| formula | space group | theory | energy of carbon adsorption with the regularized-restored SCAN (r²SCAN) functional [eV] |
|---|---|---|---|
| BiTi4Sb(100) slab | I4mm | ML-r2SCAN | 0.65 |